Machine-learning estimates for real and hypothetical materials (not calculations)

crystal, symmetry, system, theory, remark, result
"glassy Ge–Si–Te (19 at.% Ge, 30 at.% Si and 51 at.% Te)", -, -, ML-r²SCAN with HSE06's shift, a learned potential made the glass; this method failed a lab check, predicted Tauc band gap 0.86 eV
"RuAl2(111) grown on SnO2(110), lattice match 3", -, -, ML-r²SCAN+rVV10, this method failed a lab check, work of separation 2.19 J m-2
PtSnS4 (platinum tin sulfide), "P2/m, #10", (10-2)-oriented surface, ML-r²SCAN+rVV10, -, VBM depth below vacuum 6.27 eV
Mo3TiGa12, P4/mmm, -, ML-r2SCAN, -, formation energy per atom -0.17 eV atom⁻¹
"glassy Ga–H (69 at.% Ga and 31 at.% H, density 2.113 g/cm³)", -, -, ML-r²SCAN+rVV10, a learned potential made the glass, formation energy relative to the pure elements 0.12 eV atom⁻¹
Fr8Nb2Sb3As3O24, "P3m1, #156", -, ML-r2SCAN, -, mean κ_lat at 300 K with no phonon–isotope scattering (r2SCAN phonon BTE) 1.00 W/m-K
TlLa2AlTa2O10, C2/c, -, ML-r2SCAN, -, formation energy per atom -3.20 eV atom⁻¹
LaNi2P2 (lanthanum nickel phosphide), "P4/nmm, #129", (100)-oriented surface, ML-r2SCAN, -, specific surface energy 1.15 J m-2
Fd-3m MgCu2(100) on Im-3m Nb(100), -, -, ML-r²SCAN+rVV10, this method failed a lab check, work of separation 3.23 J m-2
BeSnAsP, "I212121, #24", P on the Sn site (P_Sn), ML-r²SCAN with HSE06 band edges, further charges may be stable, (0/-) acceptor level above the valence band 1.21 eV
intermetallic PdCu5, "Amm2, #38", -, ML-r2SCAN, -, room-temperature resistivity 2.83 μΩ·cm
Cu3Au(111)/ZrO2-terminated BaZrO3(001), -, -, ML-r²SCAN+rVV10 with HSE06 band edges, -, electron barrier height 1.85 eV
AlN(10-10) grown on CsAgO(100), -, -, ML-r²SCAN+rVV10, this method failed a lab check, work of separation 1.10 J m-2
CuZn(110)/SrF2(110), -, -, ML-r²SCAN+rVV10, this method failed a lab check, work of separation 0.43 J m-2
CsNi27Ge9Te18, "P-6m2, #187", -, ML-r²SCAN+rVV10, without LO-TO splitting, ω_max(Γ) 315 cm^-1
NaYZrS4 (sodium yttrium zirconium sulfide), "P213, #198", -, ML-r2SCAN, without LO-TO splitting, ω_max(Γ) 352 cm^-1
Pd(111)/β-gallia-type Al2O3(100), -, -, ML-r²SCAN+rVV10 with HSE06 band edges, -, electron barrier height 3.27 eV
K2LaBiTe4 (potassium lanthanum bismuth telluride), "P2/m, #10", -, ML-r2SCAN, -, high-frequency dielectric constant ε∞ (r2SCAN) 7.56
TaN(11-20) [P-62m] grown on LaYO3(001), -, -, ML-r²SCAN+rVV10, this method failed a lab check, work of separation 2.11 J m-2
Ir4ZnGe3 (iridium zinc germanide), "Pmmm, #47", (001)-oriented surface, ML-r2SCAN, -, workfunction 4.72 eV
Sc2Se3, Fddd, interstitial H, "an ML model of the study of a defect (r²SCAN, against HSE06's band edges)", further charges may be stable, E_f(defect) at EF = (EV + EC)/2 for the most favorable chemical potentials 1.41 eV
Sm6ZrPt, Pm, -, ML-r2SCAN, -, bulk modulus B0 46.9 GPa
Ti3GeO, Pmmm, -, ML-r2SCAN, -, room-temperature resistivity 48 μΩ·cm
In7Si (indium silicide), "R3m, #160", (10-17)-oriented surface, ML-r2SCAN, -, workfunction 3.94 eV
glassy silicon boron zirconium oxynitride (Si0.67B0.25Zr0.08O0.75N0.75), -, -, ML-r²SCAN+rVV10, a learned potential made the glass, formation energy relative to the pure elements -1.90 eV atom⁻¹
N18H30O24Ag3, "C2, #5", -, ML-HSE06, -, predicted band gap 2.91 eV
amorphous La56Si41Al3 oxynitride with 17% N, -, -, ML-r2SCAN, a learned potential made the glass, energy of formation (E_form) -3.07 eV atom⁻¹
TiNi3 deposited on InGaAs2(001), -, -, ML-r2SCAN, -, specific interfacial energy 1.13 J m-2
Ag(100)/monolayer GaS contact, -, -, ML-r²SCAN+rVV10, -, unrelaxed interfacial cleavage energy 0.47 J m-2
"KSbO3/LaAlO3 heterostructure, pseudomorphic on NaNbO3(001)", -, -, an ML model of a dielectric-dependent hybrid with spin–orbit coupling, this method failed a lab check, Ec(LaAlO3) - Ec(KSbO3) 3.95 eV
glassy Al0.42Si0.34Ta0.18Ti0.06Ox, -, -, ML-r2SCAN, a learned potential made the glass, predicted E_gap (incl. tail states) 3.39 eV
Mg4ZrN4 (magnesium zirconium nitride), "P-1, #2", Al incorporated on the Zr sublattice (Al_Zr), ML-HSE06, further charges may be stable, (0/-) acceptor level above the valence band 0.66 eV